Machine-learning estimates, not calculations

Crystal  Case  Method  Migration barrier [eV]
3C-SiC  migration of the Zr_Si–Vac_Si pair, +4 charge state  estimated r2SCAN  5.13
diamond-cubic C  migration of the Fe interstitial, +2 charge state  ML-r2SCAN  2.18